At the ML-HSE06 hybrid DFT level, the (001) face of Ba2ZrSe4 (I4/mmm) (from the bulk band edges) shows an IP of 4.78 eV.
According to ML-r²SCAN+U, the (010) face of MgNiGeO4 (Imma) (from the bulk band edges) has an IP of 6.68 eV.
At the ML-r2SCAN meta-GGA level, the (100) face of Sc3Cu3Bi4 (I-43d) (from the bulk band edges) shows an IP of 4.21 eV.
At the ML-r²SCAN+rVV10 level, the (10-1) face of Ga2S5 (C2/m) (from the bulk band edges) shows an IP of 5.84 eV.
According to ML-r2SCAN meta-GGA, the (115) face of Rb3La2(BiO3)3 (Amm2) (from the bulk band edges) has an IP of 4.01 eV.
According to ML-r²SCAN+U, the (101) face of SmMnAlO5 (Pbam) (from the bulk band edges) (remark: 4f levels left out) has an IP of 6.31 eV.
At the ML-r²SCAN+U level, the (01-12) face of hexagonal elpasolite Cs2NaCrF6 (from the bulk band edges) shows an IP of 4.93 eV.
At the ML-HSE06 hybrid DFT level, the (11-1) surface of NdB3O6 (C2/c) (from the bulk band edges) (remark: 4f levels left out) shows an IP of 8.02 eV.